Calculated results with some random noise added

approximate HSE06 run on monoclinic HfO2, La at a site normally held by Hf paired with a single Si atom replacing Hf at nearest-neighbour distance finished: binding energy associated with La_Hf(-1) + Si_Hf(0) → La_Hf–Si_Hf(-1) = 0.5 eV